Estimated by a model fitted to DFT

{"formula": "hafnium zirconium oxide (HfZrO4)", "sg": "Pc", "case": "vacancy-Y pair (V_Hf–Y_Hf), long-range-ordered alloy", "xc": "estimated HSE", "remark": "shallow levels aren't counted", "transition level above valence band (0/-1) [eV]": 1.08}
{"formula": "CaF2", "sg": "Fm-3m", "case": "Zr migration by the interstitial mechanism, fluorite-type, charge +4", "xc": "ML-predicted r²SCAN", "migration barrier [eV]": 2.91}
{"formula": "indium phosphide (InP)", "case": "N-Nb pair (N_i–Nb_In)", "xc": "estimated HSE", "binding energy (positive if they attract) (Nb_In(+1) + N_i(0) → Nb_In–N_i(+1)) [eV]": 1.29}
{"formula": "diamond cubic Si", "sg": "Fd-3m", "case": "interstitial Cl next to interstitial Ni", "xc": "estimated HSE", "remark": "shallow levels aren't counted", "transition level above valence band (+1/0) [eV]": 1.02}
{"formula": "hexagonal La2O3", "case": "Ta diffusing interstitially, q=+5", "xc": "ML-HSE", "migration barrier [eV]": 1.76}
{"formula": "β-Si3N4", "sg": "P63/m", "case": "Ge on Si's site next to interstitial Mn", "xc": "ML-estimated HSE", "binding energy (positive if they attract) (Ge_Si(0) + Mn_i(+2) → Ge_Si–Mn_i(+2)) [eV]": 0.13}
{"formula": "indium gallium zinc oxide (InGaZnO4)", "sg": "P2/m", "case": "Li-Al pair (Li_Zn–Al_In), long-range-ordered alloy", "xc": "ML-predicted HSE", "remark": "shallow levels aren't counted", "transition level above valence band (0/-1) [eV]": 0.67}
{"formula": "monoclinic HfO2", "sg": "P21/c", "case": "vacancy of Hf next to interstitial O", "xc": "ML-HSE", "remark": "shallow levels aren't counted", "transition level above valence band (+1/0) [eV]": 1.06}
{"formula": "rutile GeO2", "case": "vacancy-mediated Sb diffusion on the Ge sublattice, q=-3", "xc": "estimated r²SCAN", "migration barrier [eV]": 3.09}
{"formula": "monoclinic O2Zr", "case": "Cu-Be pair (Cu_i–Be_Zr)", "xc": "surrogate HSE", "binding energy (positive if they attract) (Be_Zr(-2) + Cu_i(+1) → Be_Zr–Cu_i(-1)) [eV]": 1.62}
{"formula": "rutile SnO2", "sg": "P42/mnm", "case": "Al on Sn's site next to Ca on Sn's site", "xc": "ML-estimated HSE", "binding energy (positive if they attract) (Al_Sn(-1) + Ca_Sn(-1) → Al_Sn–Ca_Sn(-2)) [eV]": 0.26}
{"formula": "alpha-quartz O2Si", "sg": "P3221", "case": "vacancy-Fe pair (V_Si–Fe_Si)", "xc": "estimated HSE", "remark": "shallow levels aren't counted", "transition level above valence band (-4/-5) [eV]": 6.21}
{"formula": "cubic diamond (C)", "case": "Ga-Al pair (Ga_C–Al_C)", "xc": "ML-HSE", "binding energy (positive if they attract) (Al_C(-1) + Ga_C(0) → Al_C–Ga_C(-1)) [eV]": 0.19}
{"formula": "rutile (O2Ti)", "case": "Ni-Cr pair (Ni_i–Cr_i)", "xc": "ML-predicted HSE", "binding energy (positive if they attract) (Cr_i(+1) + Ni_i(+1) → Cr_i–Ni_i(+2)) [eV]": 0.19}
{"formula": "gallium arsenide (GaAs)", "case": "Ti-Fe pair (Ti_Ga–Fe_Ga)", "xc": "ML-predicted HSE", "binding energy (positive if they attract) (Fermi level at the conduction band's bottom) [eV]": 0.12}
{"formula": "hexagonal BN", "case": "Cd diffusing interstitially, q=0", "xc": "ML-estimated r²SCAN", "migration barrier [eV]": 0.08}
{"formula": "4H-CSi", "case": "Ni-K pair (Ni_i–K_i)", "xc": "ML-HSE", "binding energy (positive if they attract) (between neutral defects) [eV]": 1}
{"formula": "alpha-Al2O3", "sg": "R-3c", "case": "S on O's site next to Sr on Al's site", "xc": "ML-estimated HSE", "binding energy (positive if they attract) (between neutral defects) [eV]": 1.74}
{"formula": "bixbyite O3Y2", "case": "Pt diffusing interstitially, q=+1", "xc": "surrogate HSE", "migration barrier [eV]": 1.16}
{"formula": "wurtzite AlN", "sg": "P63mc", "case": "Nb on Al's site next to P on Al's site", "xc": "ML-HSE", "remark": "shallow levels aren't counted", "transition level below conduction band (-1/-2) [eV]": 0.72}
{"formula": "cadmium telluride (CdTe)", "case": "P diffusing interstitially, q=+1", "xc": "ML-predicted r²SCAN", "migration barrier [eV]": 0.64}
{"formula": "zinc selenide (ZnSe)", "case": "Mn-In pair (Mn_i–In_Zn)", "xc": "ML-estimated HSE", "binding energy (positive if they attract) (In_Zn(+1) + Mn_i(+1) → In_Zn–Mn_i(+2)) [eV]": -0.27}
{"formula": "bixbyite O3Sc2", "case": "vacancy-mediated Re diffusion on the Sc sublattice, q=+1", "xc": "surrogate r²SCAN", "migration barrier [eV]": 3.36}
{"formula": "O4SiZr", "sg": "I41/amd", "case": "La-Ga pair (La_Si–Ga_Si)", "xc": "ML-estimated HSE", "remark": "shallow levels aren't counted", "transition level above valence band (+1/0) [eV]": 0.68}
{"formula": "Si2N2O", "sg": "Cmc21", "case": "F migration by the interstitial mechanism, orthorhombic, charge +1", "xc": "ML-r²SCAN", "migration barrier [eV]": 1.26}
{"formula": "gallium antimonide (GaSb)", "case": "Fe-Ga pair (Fe_i–Ga_Sb)", "xc": "estimated HSE", "binding energy (positive if they attract) (Fermi level at the conduction band's bottom) [eV]": 0.3}
{"formula": "tetragonal SrTiO3", "sg": "I4/mcm", "case": "Sb on Ti's site next to interstitial Cr", "xc": "estimated HSE", "remark": "shallow levels aren't counted", "transition level above valence band (+2/+1) [eV]": 3.05}
{"formula": "monoclinic Ga2O3", "case": "Sb-F pair (Sb_Ga–F_O)", "xc": "estimated HSE", "remark": "shallow levels aren't counted", "transition level above valence band (+3/+1) [eV]": 2.64}
{"formula": "Nb", "case": "vacancy-mediated Al diffusion on the Nb sublattice", "xc": "ML-r²SCAN", "migration barrier [eV]": 0.99}
{"formula": "wurtzite BeO", "sg": "P63mc", "case": "B on Be's site next to B on Be's site", "xc": "ML-estimated HSE", "remark": "shallow levels aren't counted", "transition level below conduction band (0/-2) [eV]": 1.87}
{"formula": "rhombohedral AlLaO3", "case": "Si-Ga pair (Si_Al–Ga_Al)", "xc": "estimated HSE", "binding energy (positive if they attract) (Ga_Al(+1) + Si_Al(+1) → Ga_Al–Si_Al(+2)) [eV]": 0}